Estimated by a model fitted to DFT

Within ML-r²SCAN+rVV10, an Ir<sub>3</sub>Si (001)/CaWO<sub>4</sub> (001) stack (remark: this method failed a lab check: work of separation) is found to have a work of separation of 1.11 J/m².
Within ML-r²SCAN+rVV10, Pm-3m Sr3SnO(100) on Pa-3 CuS2(100) is found to have a work of separation of 2.02 J/m².